ML estimates for possibly hypothetical materials.

- Al0.875In0.125As/Si0.1875Ge0.6875Sn0.125 (substrate: In0.25Ga0.75As(110)): ML-HSE06 with spin–orbit coupling (remark: this method failed a lab check) hole barrier from the first layer into the second -1.09 eV